Estimated by a model fitted to DFT

Within ML-predicted HSE06 hybrid DFT, Cl on Se's site next to Re on Zn's site in zinc-blende ZnSe in F-43m (remark: shallow levels aren't counted) is found to have a double donor level (2+/+) below E_c of 1.31 eV.